Formula  Method  Remark  Contact angle (CA) [degrees]
BaSO₄(001)–Pb(111) interface  ML-r2SCAN+rVV10  this method failed a lab check  110
TiAl-terminated Ti₃AlC(001)–In(101) interface  ML-r2SCAN+rVV10  this method failed a lab check  0
Cu(111) on Al-ended Ti3AlC2(0001) (312 MAX structure)  ML-r2SCAN+rVV10  this method failed a lab check  39
Cu(001) on MgF2(101) (rutile structure)  ML-r2SCAN+rVV10  this method failed a lab check  137
BaWO₄(001)–Pd(001) interface  ML-r2SCAN+rVV10  this method failed a lab check  128
Mg-terminated MgB₂(0001)–Ta(110) interface  ML-r2SCAN+rVV10  this method failed a lab check  80
B-terminated TiB₂(0001)–Pt(001) interface  ML-r2SCAN+rVV10  this method failed a lab check  13
Rh(001) on N-ended MoN(11−20) (δ-MoN structure)  ML-r2SCAN+rVV10  this method failed a lab check  92
MgGa₂O₄(001)–Sb(0001) interface  ML-r2SCAN+rVV10  this method failed a lab check  84
Pb(111) on Ta2C(0001) (anti-CdI2 structure)  ML-r2SCAN+rVV10  this method failed a lab check  0
baddeleyite-type HfO₂(111)–Cu₃Au(111) interface  ML-r2SCAN+rVV10  this method failed a lab check  117
TiB(101)–Ga(010) interface  ML-r2SCAN+rVV10  this method failed a lab check  3
V-terminated SrVO₃(001)–Ir(001) interface  ML-r2SCAN+rVV10  this method failed a lab check  112
V₂C(110)–Ba(110) interface  ML-r2SCAN+rVV10  this method failed a lab check  0
Rh(111) on NaCl(110) (rock salt structure)  ML-r2SCAN+rVV10  this method failed a lab check  138
Ni(111) on BaF2(110) (fluorite structure)  ML-r2SCAN+rVV10  this method failed a lab check  143
VC(001)–Al₃Sc(111) interface  ML-r2SCAN+rVV10  this method failed a lab check  65
O-terminated PdCoO₂(0001)–Re(0001) interface  ML-r2SCAN+rVV10  this method failed a lab check  78
WSi₂(101)–Rh(111) interface  ML-r2SCAN+rVV10  this method failed a lab check  36
β-gallia-type Ga₂O₃(100)–V(110) interface  ML-r2SCAN+rVV10  this method failed a lab check  105
Ti-terminated Ti₂AlN(0001)–Co(0001) interface  ML-r2SCAN+rVV10  this method failed a lab check  7
Cu(111) on Mo-ended MoB2(0001) (rhombohedral MoB2 structure)  ML-r2SCAN+rVV10  this method failed a lab check  0
N-terminated Ti₃AlN(111)–Re(0001) interface  ML-r2SCAN+rVV10  this method failed a lab check  67
NbO(110)–AgMg(110) interface  ML-r2SCAN+rVV10  this method failed a lab check  13
Ti-terminated Ti₂AlC(0001)–Ga(010) interface  ML-r2SCAN+rVV10  this method failed a lab check  0
TaN-terminated ε-TaN-type TaN(0001)–Nb(110) interface  ML-r2SCAN+rVV10  this method failed a lab check  42
TiN(001) on Li3PO4(110) (lithiophosphate structure)  ML-r2SCAN+rVV10  this method failed a lab check  127
SrO-terminated SrTiO₃(001)–Ir(001) interface  ML-r2SCAN+rVV10  this method failed a lab check  130
Ti₅Si₃(101̄0)–RuAl(110) interface  ML-r2SCAN+rVV10  this method failed a lab check  50
NbC(110)–Rh(001) interface  ML-r2SCAN+rVV10  this method failed a lab check  51
Ir(111) on CaTiO3(100) (orthorhombic perovskite structure)  ML-r2SCAN+rVV10  this method failed a lab check  128
NaF(110)–Hf(0001) interface  ML-r2SCAN+rVV10  this method failed a lab check  122